Learned estimates of DFT results for possibly hypothetical materials

compound & symmetry & case & functional & remark & ε(+/0) − E_v [eV] \\
\hline
Sr₂YUS₆ & P2₁/c, #14 & antisite sulfur on the strontium sublattice & ML-HSE06 hybrid DFT & further charges may be stable & 0.75 \\
Ag2ZnSiSe4 & I-4 & Rh on Zn's site & ML-DD-RSH-CAM & further charges may be stable & 0.90 \\
FeOBr & P3m1, #156 & antisite iron on the bromine sublattice & ML-r2SCAN with HSE06 band edges & further charges may be stable & 1.56 \\
NaAsS₃ & Pnma, #62 & antisite sulfur on the arsenic sublattice & ML-r2SCAN+rVV10 with HSE06 band edges & further charges may be stable & 0.98 \\
RbAgSe₄ & P2₁2₁2₁, #19 & iodine substituting for selenium & ML-HSE06 hybrid DFT & further charges may be stable & 0.76 \\
RaF2 & Pnma & O on F's site & ML-DD-RSH-CAM & further charges may be stable & 3.94 \\
CuVO₃ & R3̄, #148 & gold substituting for oxygen & ML-r2SCAN with HSE06 band edges & further charges may be stable & 0.75 \\
Sr2SnSiP4 & I-4 & Nd on Sr's site & ML-r2SCAN with HSE06 band edges & further charges may be stable; 4f levels left out & 1.70 \\
Sr₂Ac₃LaIn₄O₁₄ & P4₂/mnm, #136 & vacant oxygen site & ML-r2SCAN with HSE06 band edges & further charges may be stable & 2.85 \\
PdTlO₃F & P1̄, #2 & cobalt substituting for palladium & ML-r2SCAN with HSE06 band edges & further charges may be stable & 0.87 \\
FeSbS & P21/c & F on S's site & ML-r2SCAN with HSE06 band edges & further charges may be stable & 0.50 \\
ZrMo₂O₈ & C2/m, #12 & hydrogen in an interstitial position & ML-DD-RSH-CAM & further charges may be stable & 4.20 \\
CuZn₂AlSe₄ & I4̄2m, #121 & antisite zinc on the copper sublattice & ML-HSE06 hybrid DFT & further charges may be stable & 2.25 \\
Rb₂Pd₃Se₄ & Fddd, #70 & fluorine substituting for selenium & ML-HSE06 hybrid DFT & further charges may be stable & 0.77 \\
ordered inverse spinel MgGa₂O₄ & P4₁22, #91 & aluminum substituting for magnesium & ML-r2SCAN with HSE06 band edges & further charges may be stable & 4.75 \\
SnSeS & P3m1, #156 & niobium substituting for tin & ML-DD-RSH-CAM & further charges may be stable & 0.90 \\
Y₄C₃ & Pc, #7 & antisite carbon on the yttrium sublattice & ML-r2SCAN with HSE06 band edges & further charges may be stable & 0.76 \\
ordered AgIn₀.₅Al₀.₅Se₂ & I4̄, #82 & strontium substituting for silver & ML-HSE06 hybrid DFT & further charges may be stable & 1.58 \\
HgZnTe2 & P3m1 & Te on Zn's site & ML-r2SCAN+rVV10 with HSE06 band edges & further charges may be stable & 0.19 \\
BeSnAs₂ & I4̄2d, #122 & vacant arsenic site & ML-r2SCAN with HSE06 band edges & further charges may be stable & 0.29 \\
Ge₇Si₂₅ & P1, #1 & antimony substituting for germanium & ML-r2SCAN with HSE06 band edges & further charges may be stable & 1.04 \\
Mg₂Si & Fm3̄m, #225 & hydrogen in an interstitial position & ML-r2SCAN with HSE06 band edges & further charges may be stable & 0.46 \\
BeTe & P6₃mc, #186 & copper in an interstitial position & ML-r2SCAN with HSE06 band edges & further charges may be stable & 2.04 \\
K₂Ta₄O₁₁ & R3̄c, #167 & oxygen interstitial & ML-r2SCAN with HSE06 band edges & further charges may be stable & 1.41 \\
La₃GaO₆ & R3̄, #148 & zirconium substituting for lanthanum & ML-r2SCAN with HSE06 band edges & further charges may be stable & 4.81 \\
CdP2 & Pna21 & S on P's site & ML-DD-RSH-CAM & further charges may be stable & 1.57 \\
Zn2Ti3O8 & P4332 & N on O's site & ML-r2SCAN with HSE06 band edges & further charges may be stable & 1.52 \\
C₁₆H₁₃NO & P1̄, #2 & carbon interstitial & ML-DD-RSH-CAM & further charges may be stable & 1.96 \\
BiOCl & P4/nmm & V on Bi's site & ML-r2SCAN+rVV10 with HSE06 band edges & further charges may be stable & 1.66 \\
Al₅As₃S₃ & Pmm2, #25 & praseodymium substituting for aluminum & ML-r2SCAN with HSE06 band edges & further charges may be stable; 4f levels left out & 0.22 \\
Na₂Sc₃Ti₄CrSe₄S₁₁ & C2/m, #12 & antimony substituting for titanium & ML-r2SCAN with HSE06 band edges & further charges may be stable & 0.89 \\
ordered CuIn₀.₅Al₀.₅Te₂ & I4̄2m, #121 & nickel substituting for copper & ML-HSE06 hybrid DFT & further charges may be stable & 0.28 \\